Approximate values: calculated results with some random noise added.

The energy difference ΔE (Ge site in the 2nd Si₀.₇₅Ge₀.₂₅ atomic plane minus main interfacial site) obtained with approximate DFT-r2SCAN for a substitutional Se impurity (Ge or Si site) at the Si₀.₇₅Ge₀.₂₅-on-Si(001) interface (1.69×10¹⁴ cm⁻²) (remark: the alloy is an ordered stand-in) is -0.02 eV.
The table lists the approximate DFT-HSE06 association energy (neutral defects, isolated defects minus complex) for F replacing O complexed with a Sr vacancy in antiferrodistortive strontium titanium trioxide (remark: sensitive to the host's soft mode; the perfect host can distort, which the reference lacks; the host may rearrange around v_Sr(0)) as 2.7 eV.
For the (+1/0) defect level above the top of the valence band of Zr on Hf's site next to interstitial F in monoclinic HfO2 (P21/c) (remark: Zr_Hf–F_i(+1) can rearrange into a lower defect; the host may rearrange around Zr_Hf–F_i(0); Zr_Hf–F_i can rearrange into a lower defect), approximate DFT-HSE06 yields 0.8 eV.
Going by approximate HSE06 + spin-orbit coupling, the change in electron Schottky barrier height for Al for Si in plane 2 (site 4, with 2 Co and 3 Si as neighbours) at a contact of amorphous Co0.50Si0.50 on Si, sample 1 should be about -0.12 eV.
Using approximate r²SCAN with HSE06 band edges, we find that the n-SBH for MoNi₄ on top of GaAs(110) (remark: this method failed its lab check) is about 0.80 eV.
For S replacing O complexed with Ti replacing Ga in monoclinic gallium sesquioxide (remark: S_O–Ti_Ga(+5) may not be converged), approximate DFT-HSE06 gives the (+5/+3) defect level below the bottom of the conduction band as about 2.8 eV.
Approximate r²SCAN+rVV10 with HSE06 band edges valence-band offset (KPrO₂ minus Sc₄C₃) for a film of KPrO₂(101̄4) on Sc₄C₃(100) (remark: 4f levels left out): about -4.09 eV.
The association energy (Ge_Si× + P_C• -> (Ge_Si–P_C)•, isolated defects minus complex) that approximate DFT-r2SCAN assigns to Ge replacing Si complexed with P replacing C in 4H-carborundum (P6₃mc) is about 0.29 eV.
